crystal	space group	method	400–700 nm absorption cross section per volume of a sphere in water in the small-particle limit [μm²/μm³]
Si8NiPd6Ru6	I4_1/amd	ML-r2SCAN	14.0
Sn6InZn	P4/mmm	ML-r2SCAN	3.96
MnHf2C2	P4/mbm	ML-r2SCAN	13.7
Pt7Zr10	P-31m	ML-r2SCAN	16.3
PdFeY2	P4/mmm	ML-r2SCAN	22.9
La6FeCu2	P21/c	ML-r2SCAN	18.2
Mg2PdZn6	P-3m1	ML-r2SCAN	11.3
Ca2Mn3Fe2AgAs5	C2/m	ML-r2SCAN	12.9
La3Yb2DyAs3Ru3	Amm2	ML-r2SCAN	15.5
Pd4InAl3	Pc	ML-r2SCAN	21.3
ordered Ta3.5Nb0.5Mn11Au	R3	ML-r2SCAN	11.5
W2Bi5	P4/mbm	ML-r2SCAN	9.9